Estimates, from a fitted model

For each compound: ML-estimated band gap [electron volts]; ML-estimated Young's modulus [GPa]; ML-estimated thermal conductivity [W/(m K)]
La3Ni2Pb2Cl3O9 1.83 90 1.68
Rb1.4Tl0.6CoSn3O8 2.44 110 2.35
Lu0.35Y0.65VO4 3.66 140 7.2
LiCu3ZrS4 2.49 63 1.73
Ba3Ti4Ge9O29 3.81 130 2.03
Na2ZnSn3Se8 2.01 28 0.84
CdBiSbSe 0.32 36 0.92
CaO0.29S2.71Zr 2.30 100 1.54